Estimates for ideal, clean interfaces

According to ML-estimated r2SCAN+rVV10, Cmcm TiSi2(010) on Pnma HfSi(210) has a W_sep of 3.1 J m⁻².